# Learned estimates of DFT results for materials that may not exist (not calculations)

AlP0.25Sb0.75/InAs on InAs(110)
functional: ML-HSE06+SOC
remark: this method failed a lab check
conduction band discontinuity ΔE<sub>c</sub> (positive if higher in the second layer): -1.17 eV

Tl (0001)/Ca-terminated CaTiO<sub>3</sub> (010)
functional: ML-r²SCAN+rVV10 with HSE06 band edges
Schottky barrier Φ<sub>n</sub>: 1.15 eV

P63/mmc RhTe(10-11) on P-3m1 Pr2O2Se(0001)
functional: ML-r²SCAN+rVV10 with HSE06 band edges
remark: this method failed a lab check; 4f levels left out
Schottky barrier Φ<sub>n</sub>: 1.84 eV

AgSbO<sub>3</sub>/CaSn<sub>0.5</sub>Hf<sub>0.5</sub>O<sub>3</sub> interface, (001) orientation, at the in-plane lattice constant of CaHf<sub>0.5</sub>Sn<sub>0.5</sub>O<sub>3</sub>
functional: an ML model of a dielectric-dependent hybrid+SOC
remark: this method failed a lab check
conduction band discontinuity ΔE<sub>c</sub> (positive if higher in the second layer): 3.95 eV

Pm-3m PrMg(110) on P63mc AlN(11-20)
functional: ML-r²SCAN+rVV10
remark: this method failed a lab check
ideal work of separation (W<sub>sep</sub>): 1.83 J/m²

Si0.75Ge0.25/Si0.46875Ge0.53125 on GaAs(110)
functional: ML-HSE06+SOC
remark: this method failed a lab check
conduction band discontinuity ΔE<sub>c</sub> (positive if higher in the second layer): 0.18 eV

Hf(CO<sub>3</sub>)<sub>2</sub> (space group #194)
functional: ML-DFT-r2SCAN
static k value: 9.0

(100)-oriented BaGe<sub>2</sub>O<sub>5</sub> surface (space group #62), from the bulk band edges
functional: ML-DFT-HSE06
valence band maximum below the vacuum level: 6.10 eV

(110)-oriented Zn<sub>2</sub>BeAl surface (space group #225)
functional: an ML model of the study of adsorption in HSE06+D4 (starting from r²SCAN's structures)
energy of adsorption of HCOO from the D4-corrected HSE06 hybrid functional: -2.39 eV

Sn3W on amorphous HfO2
functional: ML-DFT-r2SCAN
remark: a learned potential made the glass
work of adhesion W<sub>ad</sub> for rigid separation: 0.48 J/m²

ML BiOCl on a Co (10-10) electrode
functional: ML-r²SCAN+rVV10 with HSE06 band edges
remark: this method failed a lab check
Schottky barrier Φ<sub>n</sub>: -0.36 eV

TePd<sub>6</sub>Ag<sub>5</sub> (space group #65)
functional: ML-DFT-r2SCAN
free-carrier plasma frequency: 4.27 eV

non-crystalline (SrO)<sub>0.827</sub>(Li<sub>2</sub>O)<sub>0.067</sub>(P<sub>2</sub>O<sub>5</sub>)<sub>0.05</sub>(SiO<sub>2</sub>)<sub>0.056</sub>
functional: ML-r²SCAN+rVV10
remark: a learned potential made the glass
volumetric mass density: 4.24 g/cm³

PaAuGe (space group #62)
functional: ML-DFT-r2SCAN
bulk modulus B: 124 GPa

ordered Sr<sub>0.5</sub>Ca<sub>1.5</sub>Cu (space group #123)
functional: ML-DFT-r2SCAN
bulk modulus B: 24.7 GPa

AlGaN<sub>2</sub> (000-1) covered by ZrIr<sub>3</sub>
functional: ML-r²SCAN with HSE06 band edges
remark: this method failed a lab check
Schottky barrier Φ<sub>n</sub>: 2.24 eV

(110)-oriented ordered Sr<sub>0.5</sub>Ca<sub>0.5</sub>Sn surface (space group #26)
functional: ML-DFT-r2SCAN
DFT-r2SCAN OH adsorption energy: -1.86 eV

Ti<sub>3</sub>Be<sub>4</sub>CN<sub>8</sub> (space group #5)
functional: ML-DFT-r2SCAN
optical permittivity ε<sub>opt</sub>: 7.68

CaPr<sub>7</sub>Nb<sub>8</sub>O<sub>32</sub> (space group #5)
functional: ML-DFT-HSE06
remark: 4f levels left out
predicted bandgap: 0.00 eV

Bi (01-12)/SiSe<sub>2</sub> (100)
functional: ML-r²SCAN+rVV10 with HSE06 band edges
remark: this method failed a lab check
Schottky barrier Φ<sub>n</sub>: 0.46 eV

amorphous Hf0.6Zr0.4O2 on GaN
functional: ML-r²SCAN with hybrid band edges
remark: a learned potential made the glass; this method failed a lab check
conduction band offset (barrier for electrons): 1.61 eV

(100)-oriented TiReC<sub>2</sub> surface (space group #141)
functional: ML-DFT-r2SCAN
γ<sub>surf</sub>: 1.52 J/m²

(010)-oriented K<sub>3</sub>AlN<sub>2</sub> surface (space group #72)
functional: an ML model of the study of adsorption in HSE06+D4 (starting from r²SCAN's structures)
energy of adsorption of CO from the D4-corrected HSE06 hybrid functional: -1.20 eV

Fd-3m C(110) on R-3c FeBO3(0001)
functional: ML-r²SCAN+rVV10
remark: this method failed a lab check
ideal work of separation (W<sub>sep</sub>): 1.30 J/m²